Surrogate-model predictions

Crystal  Theory  Remark  Work of separation [J/m²]
Pt(001) on top of ZrSiO4(101)  surrogate r2SCAN+rVV10  this method failed a lab check: a work of adhesion's change between two substrates  1.51
rhombohedral Zr3O(0001)/cubic NiMnSb(111) interface  surrogate r2SCAN+rVV10  -  3.36
cubic GaAs(100)/orthorhombic SrSnO3(101) interface  surrogate r2SCAN+rVV10  -  1.47
Hf(0001) on NaTaO3(120) (orthorhombic perovskite structure)  surrogate r2SCAN+rVV10  this method failed a lab check: a work of adhesion's change between two substrates  2.37
P63/mmc La(0001) on P63/mmc BN(0001)  surrogate r2SCAN+rVV10  this method failed a lab check: work of separation  0.39
monoclinic HfSe3(001)/tetragonal GeO2(100) interface  surrogate r2SCAN+rVV10  -  0.24
P21/m TaSe3(10-1) on Im-3m Cr(110)  surrogate r2SCAN+rVV10  -  1.87
trigonal Li2ZrF6(10-10)/cubic BeS(110) interface  surrogate r2SCAN+rVV10  -  0.28